These calculated values have been blurred a little, so none is exact.

Note that the approximate DFT-r2SCAN minimum energy found with respect to the nearest pair for charge +2 and defect–defect distance 3.61 Å for chlorine incorporated on the carbon sublattice paired with aluminum incorporated on the silicon sublattice (Cl_C–Al_Si) in 4H-SiC is about 0.8 eV.
The approximate DFT-r2SCAN result for the migration barrier in all three dimensions of diffusion of interstitial lanthanum in gallium phosphide GaP (F-43m, zinc-blende, q=+3) is about 0.54 eV.
In the case of a vacancy of As next to a vacancy of B in cubic BAs (F-43m) (remark: v_As–v_B can rearrange into a lower defect; v_As(0) can rearrange into a lower defect), the pairing energy for neutral defects (energy cost of separating the pair) from approximate DFT-HSE06 is 2.39 eV.
For the (0/-1) charge transition level above the VBM for Ca on Al's site next to Zn on Al's site in α-Al2O3 (R-3c), the approximate DFT-HSE06 value is 1.41 eV.
[approximate r²SCAN+rVV10 with HSE06 band edges] The valence-band edge of SnTe above that of ZrSiO4 for SnTe (100) on ZrSiO4 (110) is about 4.92 eV.
The approximate DFT-HSE06 number for the metastable (-1/-2) charge transition level below the CBM of interstitial hydrogen paired with aluminum incorporated on the silicon sublattice (H_i–Al_Si) in β-Si3N4 (P63/m) is about 2.5 eV.
We report the approximate DFT-r2SCAN E(In site, bulk In0.5Ga0.5As) − E(main interface site) for Si replacing Al, Ga or In at the interface of In0.5Al0.5As grown on (001) In0.5Ga0.5As (1.44×10¹⁴ per cm²) as about -0.05 eV.
Applied to Br (interstitial) at the boundary between the Si0.5Ge0.5 layer and the underlying Si(111) (1.95×10¹⁴ per cm²) (remark: another sort of site lies lower; the alloy is an ordered stand-in), approximate DFT-r2SCAN gives the segregation energy relative to bulk silicon as -0.31 eV.
The value we adopt for the approximate DFT-HSE06 energy of the highest-lying transition state in which the impurity atom moves of diffusion of the Sr_Zr-Vac_Zr complex in zirconium oxide ZrO2 (P21/c, monoclinic, q=-6) (remark: The guest and the vacancy have formal charges of one sign, so they may repel, and be kept together only by the definition) is about 2.2 eV.
If approximate DFT-r2SCAN is used for the heterojunction formed by Si0.5Ge0.5 on (110)-oriented Si (remark: the alloy is an ordered stand-in), the resulting conduction-band edge of Si0.5Ge0.5 above that of Si is -0.05 eV.
Our approximate DFT-r2SCAN estimate of the unrelaxed work of separation for a largely disordered CuHf gate on ZrO2, with 2 O/nm² at the interface (remark: a learned potential made the glass) is about 4.00 J m⁻².
With approximate DFT-HSE06, the (+1/0) charge transition level below the CBM for iron incorporated on the gallium sublattice paired with cadmium incorporated on the gallium sublattice (Fe_Ga–Cd_Ga) in α-GaN is 2.92 eV.
